Learned estimates of DFT results for possibly hypothetical materials (not calculations).

Calculations on AgZn2AlTe4 (Cm) with ML-r²SCAN and r²SCAN+rVV10 yield a static ε$_r$ of 10.2.
Calculations on Hf$_3$Ca$_9$Si$_2$Ge$_4$O$_{27}$ (P-4b2, No. 117) with ML-r²SCAN+U and HSE06 yield a static ε$_r$ of 16.4.
Calculations on RuHf$_9$Pu$_6$O$_{32}$ (P1, No. 1) with ML-r²SCAN yield a static ε$_r$ of 23.3.
Calculations on C$_{13}$H$_{16}$O$_2$ (P-1, No. 2) with ML-r²SCAN+U and HSE06 yield a static ε$_r$ of 3.65.